A fitted model's guesses for possibly hypothetical materials (not calculations).

ML-r²SCAN+rVV10 run on Ba6Ge2NF (P21/c) finished: bulk over shear modulus = 1.83
ML-r2SCAN meta-GGA run on YCu12 (I4/mmm) finished: highest plasma frequency = 5.48 eV
ML-r2SCAN meta-GGA run on NiSiV2O8 (C2/m) finished: electron mass (along c) = 6.0 m_e
ML-r²SCAN+rVV10 shifted to the HSE06 gap run on LiAgCaCl4 (P21/m) finished: birefringence at 589 nm = 0.037
ML-HSE06 hybrid DFT run on Cr(AlF4)2 (C2/c) finished: electronic polarisability = 7.8 Å³ per formula unit
ML-r2SCAN meta-GGA run on HfNbIr2 (P4/mmm) finished: magnetisation = 0.035 T
ML-r2SCAN meta-GGA run on Sr2Zn4In3Sn (P-4m2) finished: sunlight absorbed by an opaque piece = 37.2 %
ML-r²SCAN+U run on CuTi2(PO4)3 (P-1), calculated at 300 K finished: median lifetime (heat carriers) = 1.72 ps
ML-r²SCAN+SOC run on B16H38N4O4 (P-1) finished: valence spin splitting coefficient α = 0.0000 eV Å
ML-DD-r²SCANH with spin-orbit coupling run on K4FeTeP2 (R3c) finished: excess of the least direct gap over the band gap by DD-r2SCANH = 0.040 eV
ML-r²SCAN+rVV10 run on Pm-3n Nb3Au(110) on C2/m NbAs2(20-1) finished: contact potential = -1.01 eV
ML-r2SCAN meta-GGA run on Al6Ni4PdF6 (P1) finished: interband ε2 (0.75 eV) = 10.7
ML-HSE06+SOC run on Al0.125Ga0.875P0.625Sb0.375/Zn0.6875Mg0.3125Se (substrate: AlP(001)) finished: estimated second layer's gap = 2.45 eV
ML-r2SCAN meta-GGA run on SmVBIr3Pd5Au7 (P-6m2) finished: states at the Fermi level = 0.498 per eV per atom
ML-r2SCAN meta-GGA run on Ca5AgZn4 (P4/mmm) finished: colour CIELAB (L*) = 76.4
ML-r²SCAN+rVV10 and r²SCAN run on Be20PoS19 (I-4) finished: total infrared intensity = 16467 km/mol
ML-r2SCAN meta-GGA run on Ca2Mg4RuPd (Amm2) finished: interband ε2 (1.25 eV) = 24.0
ML-r2SCAN meta-GGA run on Zr2Ti (I4/mmm) finished: universal anisotropy index = 1.36
ML-r²SCAN+SOC run on C4H8Br4Si (P-421c) finished: conduction spin splitting = 0.0 meV
ML-r²SCAN+rVV10 run on Ag3SbSe2O2 (C2) finished: elastic constant (C66) = 12.9 GPa
ML-r²SCAN+U+rVV10 run on Mn2GeO4 (Fddd) finished: lead of parallel spins over the best other order = -44 meV per magnetic atom
ML-r2SCAN meta-GGA run on Be2AsN3 (Cmc21) finished: highest longitudinal phonon frequency at gamma = 1059 cm-1
ML-r2SCAN meta-GGA run on BaSrCuO4 (I4mm) finished: size of the spin polarisation at Fermi level = 4.9 %
ML-r2SCAN meta-GGA run on Ni5Ga (P-62m) finished: highest plasma frequency = 5.08 eV